the monoclinic ZrTe3(001)/CsCl-type VTc(110) interface was studied in ML-r2SCAN+rVV10, where its contact potential equals 0.14 eV.

Within ML-r2SCAN+rVV10, Fm-3m Ni(100) on P6/mmm HfB2(0001) is found to have a contact potential of -0.16 eV.

the anti-ThCr2Si2-type La2BiO2(103)/orthorhombic CrB(010) interface was studied in ML-r2SCAN+rVV10, where its contact potential equals -0.65 eV.

Fm-3m Pt(110) on Pnma NiSi(001) was studied in ML-r2SCAN+rVV10, where its contact potential equals 0.93 eV.

Within ML-r2SCAN+rVV10, Im-3m Nb(110) on P63/mmc Ta2GaC(0001) is found to have a contact potential of -0.33 eV.

Within ML-r2SCAN+rVV10, the cubic ZrRh3(100)/cubic YP(100) interface is found to have a contact potential of 0.84 eV.

Within ML-r2SCAN+rVV10, Fm-3m NbN(100) on P6/mmm ZrB2(10-11) is found to have a contact potential of -1.00 eV.

the α-W(110)/cubic LaPt2(110) interface was studied in ML-r2SCAN+rVV10, where its contact potential equals 1.51 eV.

Within ML-r2SCAN+rVV10, P-62m Pd2Si(0001) on Pm-3m NdHg(110), fit 2 is found to have a contact potential of 1.23 eV.

the tetragonal Sn(101)/trigonal Sb2Te(0001) interface was studied in ML-r2SCAN+rVV10, where its contact potential equals -0.12 eV.

Within ML-r2SCAN+rVV10, the CsCl-type HoRh(110)/hexagonal WC(11-20) interface is found to have a contact potential of -1.05 eV.

Within ML-r2SCAN+rVV10, the C49 ZrSi2(021)/bct In(001) interface is found to have a contact potential of 0.84 eV.

the monoclinic TiO(201)/trigonal Ta2C(0001) interface was studied in ML-r2SCAN+rVV10, where its contact potential equals -2.13 eV.

P4/mbm Hf3Ge2(100) on Cmcm CrB(010) was studied in ML-r2SCAN+rVV10, where its contact potential equals -0.96 eV.

the cubic Laves phase NdPt2(110)/rhombohedral Sb(0001) interface was studied in ML-r2SCAN+rVV10, where its contact potential equals -0.60 eV.

the orthorhombic Nb5B6(010)/Bi4S3(0001) [R-3m] interface was studied in ML-r2SCAN+rVV10, where its contact potential equals -0.71 eV.

Pnma PtSi(011) on Cmcm TaB(010) was studied in ML-r2SCAN+rVV10, where its contact potential equals 0.68 eV.

Fddd TiGe2(010) on Fm-3m CoSi2(110), fit 3 was studied in ML-r2SCAN+rVV10, where its contact potential equals -0.40 eV.

Within ML-r2SCAN+rVV10, the body-centered cubic Na(100)/face-centered cubic Rh(111) interface is found to have a contact potential of -2.60 eV.

the body-centered cubic Li(100)/MAX-phase Zr2InN(10-10) interface, lattice match 4 was studied in ML-r2SCAN+rVV10, where its contact potential equals -0.74 eV.

the monoclinic Pt5Se4(001)/NaCl-type TbAs(100) interface was studied in ML-r2SCAN+rVV10, where its contact potential equals 1.36 eV.

the orthorhombic RuB2(100)/monoclinic Nb2Se3(10-1) interface was studied in ML-r2SCAN+rVV10, where its contact potential equals 0.35 eV.

the tetragonal MoSi2(001)/cubic NbO(100) interface was studied in ML-r2SCAN+rVV10, where its contact potential equals 1.29 eV.

Within ML-r2SCAN+rVV10, I4/mmm In(101) on P4/mbm Nb3Si2(110), fit 2 is found to have a contact potential of -0.52 eV.

Within ML-r2SCAN+rVV10, P63/mmc Zr(0001) on Cmcm SrSn(010) is found to have a contact potential of 2.33 eV.

Within ML-r2SCAN+rVV10, the tetragonal VNi3(112)/α-Tl(10-11) interface is found to have a contact potential of 1.47 eV.

Im-3m Li(111) on Pnma Pt2Ge3(100) was studied in ML-r2SCAN+rVV10, where its contact potential equals -1.85 eV.

the hexagonal Ti2AlC(0001)/TiSi2(010) [Cmcm] interface was studied in ML-r2SCAN+rVV10, where its contact potential equals -0.69 eV.

Within ML-r2SCAN+rVV10, P63/mmc PdTe(0001) on I41md TaSb(001), fit 3 is found to have a contact potential of 0.68 eV.

the orthorhombic Nb3B4(001)/tetragonal NbP(001) interface was studied in ML-r2SCAN+rVV10, where its contact potential equals -0.10 eV.

the tetragonal FeNi(100)/monoclinic CuAl(001) interface, lattice match 4 was studied in ML-r2SCAN+rVV10, where its contact potential equals 0.11 eV.

the orthorhombic RuB2(110)/cubic TiN(100) interface was studied in ML-r2SCAN+rVV10, where its contact potential equals 2.47 eV.